Approximate values: calculated results with some random noise added.

Applied to N on O's site next to N on O's site in MgO (Fm-3m), approximate r2SCAN gives the metastable (0/-1) acceptor level above the valence band as about 1.06 eV.
Going by approximate r2SCAN, the metastable (+1/0) donor level above the valence band for Na_{Zn}-V_{S} in cubic ZnS should be 1.66 eV.
Next is S_{O}-V_{O} in monoclinic HfO2 (#14) (remark: a level of S_O–v_O may be missing), where approximate HSE06 puts the metastable (+3/+2) triple donor level above the valence band at about 1.12 eV.
The entry for Ge_{Ga}-V_{O} in β-Ga2O3 (#12) records the approximate r2SCAN metastable (+2/+1) double donor level above the valence band as about 1.12 eV.
In approximate HSE06, the metastable (+2/+1) double donor level above the valence band associated with C_{O}-Nb_{Hf} in baddeleyite-type HfO2 is 2.21 eV.
Density functional theory with approximate HSE06 puts the metastable (+1/0) donor level above the valence band for Ca_{Hf}-Nb_{Hf} in monoclinic HfO2 (#14) (remark: the host may rearrange around Ca_Hf–Nb_Hf(+1)) at about 1.47 eV.
If approximate r2SCAN is used for C_{Si}-V_{Si} in beta-Si3N4 (remark: C_Si–v_Si(-4) may not be converged; C_Si–v_Si can rearrange into a lower defect), the resulting metastable (-3/-4) transition level above the valence band is 2.55 eV.
In the case of Al on Hf's site next to C on O's site in HfZrO4 (Pc, an ordered alloy) (remark: the host may rearrange around Al_Hf–C_O(+5); Al_Hf–C_O(+5) may not be converged), the metastable (+5/+4) transition level above the valence band from approximate HSE06 is about 3.79 eV.
With approximate HSE06, the metastable (-3/-4) transition level above the valence band for C_{O}-Sr_{Zr} in monoclinic ZrO2 (#14) is 3.6 eV.
Approximate HSE06 predicts the metastable (-1/-2) double acceptor level above the valence band for a vacancy of In next to interstitial F in bixbyite In2O3 (Ia-3) (remark: v_In–F_i(-2) can rearrange into a lower defect; the host may rearrange around v_In–F_i(-2); v_In–F_i can rearrange into a lower defect) to be about 2.0 eV.
We report the approximate HSE06 metastable (-2/-3) triple acceptor level above the valence band for La_{Hf}-Si_{Hf} in baddeleyite-type HfO2 (remark: some electrons of La_Hf–Si_Hf(-3) may be the host's own) as 5.02 eV.
Density functional theory with approximate HSE06 puts the metastable (+2/+1) double donor level above the valence band for S on O's site in monoclinic HfO2 (P21/c) at 2.5 eV.
The metastable (-2/-3) triple acceptor level above the valence band obtained with approximate r2SCAN for Ta_{Zr}-V_{O} in m-ZrO2 is 4.80 eV.
For a system consisting of C_{O}-Ti_{Hf} in monoclinic HfO2 (remark: C_O–Ti_Hf(+6) may not be converged), the approximate r2SCAN metastable (+6/+5) transition level above the valence band is 1.91 eV.
Here the metastable (+4/+3) transition level above the valence band for C on O's site next to Y on Hf's site in HfZrO4 (Pc, an ordered alloy) (remark: the host may rearrange around C_O–Y_Hf(+3)) is given by approximate HSE06 as 1.23 eV.
As for La on Zr's site next to N on O's site in ZrSiO4 (I41/amd), the metastable (+2/+1) double donor level above the valence band with approximate r2SCAN comes out at about 0.66 eV.
The approximate r2SCAN value of the metastable (+2/+1) double donor level above the valence band for F_{O}-H_{i} in cubic Sc2O3 (#206) is about 4.11 eV.
Within the approximate HSE06 approximation, the metastable (0/-1) acceptor level above the valence band for Si_{B} in cubic BN (#216) takes the value 6.1 eV.
